Rough figures, taken from calculations and perturbed at random

## m-HfO2, substitutional indium on the hafnium sublattice next to an oxygen vacancy
approximate HSE06 results
transition level above valence band (+1/-1): 3.48 eV